# Machine-learning estimates for known or invented materials (not first-principles results)

[ML-r²SCAN] (1 1 0) cubic TlSbBr₄ surface (P2₁3, #198), from the bulk band edges: ionization energy = 6.63 eV
[ML-r²SCAN] (1 0 0) tetragonal MoIn₂O₆ surface (P4₂/mnm, #136), from the bulk band edges: ionization energy = 7.97 eV
[ML-r²SCAN] BaSc4O7 (Pnma), (101) surface, from the bulk band edges: ionization energy = 5.11 eV
[ML-r2SCAN+rVV10] HfGeSeS2 (C2/m), (001) surface, from the bulk band edges: ionization energy = 5.49 eV